Output of a DFT surrogate for real and hypothetical materials:

Calculations on Sb diffusion via vacancies in Ga₉Sb₇Se₉ (P3m1) (ion charge: 1, path: the easiest) with ML-HSE06 on a learned potential's paths yield a migration energy barrier of 1.05 eV.
With ML-HSE06 on a learned potential's paths, we obtain for Zn migration by the vacancy mechanism in BaZnSnS4 (P1) (charge: 2, path: the easiest) a migration energy barrier of 1.12 eV.
Calculations on Sn diffusion via vacancies in Y₅Ga₂Sn₂ (Cmce) (path: the easiest) with ML-r2SCAN on a learned potential's paths yield a migration energy barrier of 1.64 eV.
With ML-r2SCAN on a learned potential's paths, we obtain for O diffusion via vacancies in InRuO₃ (P2₁/c) (path: the easiest) a migration energy barrier of 1.14 eV.
With ML-r2SCAN on a learned potential's paths, we obtain for Sb diffusion via vacancies in Sn₂Sb₂O₅ (Cmce) (ion charge: 3, path: the easiest) a migration energy barrier of 0.94 eV.
Calculations on migration of the Ag interstitial in CaAg₂O₂ (I4₁/amd) (ion charge: 1, path: the easiest) with ML-HSE06 on a learned potential's paths yield a migration energy barrier of 0.05 eV.
Calculations on migration of the Li interstitial in Rb₂Li₃AlO₄ (Ibam) (ion charge: -1, path: the easiest) with ML-HSE06 on a learned potential's paths yield a migration energy barrier of 0.36 eV.
With ML-r2SCAN+rVV10 on a learned potential's paths, we obtain for Ga diffusion via vacancies in KCa₃GaAl₂Ge₃O₁₄ (P1) (ion charge: -1, path: the easiest) a migration energy barrier of 1.63 eV.